CsSr₂AgAsF₁₄ (space group #33); ML-r2SCAN; cohesive energy: 3.83 eV/atom
Mg₂RhAu₃ (space group #65); ML-r2SCAN; cohesive energy: 3.60 eV/atom